Surrogate-model predictions

Formula, Theory, Remark, Work of separation [J/m^2]
cubic InAs(110)/orthorhombic BaSiO3(001) junction, estimated r²SCAN+rVV10, -, 0.41
F-43m TaRuSb(110) on Fm-3m RbH(110), estimated r²SCAN+rVV10, -, 1.49
cubic LuS(100)/tetragonal Zr3Ge(100) junction, estimated r²SCAN+rVV10, -, 2.35
1T-PtTe2(0001)/γ′-Cu3Al(001) junction, estimated r²SCAN+rVV10, -, 1.12
monoclinic Pt6Si5(001)/cubic GaSb(110) junction, estimated r²SCAN+rVV10, this method failed a lab check: work of separation, 1.74
CuAu(101) on BaO-ended BaZrO3(001) (cubic perovskite structure), estimated r²SCAN+rVV10, this method failed a lab check: a work of adhesion's change between two substrates, 0.78
hexagonal Tc(0001)/hexagonal La10Si8O3(10-10) junction, estimated r²SCAN+rVV10, -, 3.14
cubic ZnGa2O4(100)/tetragonal Ba2CaWO6(110) junction, estimated r²SCAN+rVV10, -, 2.08
FeB-type ZrGe(010)/TiSi2(001) [Cmcm] junction, estimated r²SCAN+rVV10, -, 2.5
rhombohedral CuAlO2(01-12)/cubic SrO(100) junction, estimated r²SCAN+rVV10, -, 0.76
Pnma ZrPtGe(001) on P-3m1 Nd2O2Se(0001), estimated r²SCAN+rVV10, this method failed a lab check: work of separation, 1.73
tetragonal Mo5Ge3(100)/tetragonal BaS3(001) junction, estimated r²SCAN+rVV10, this method failed a lab check: work of separation, 1.7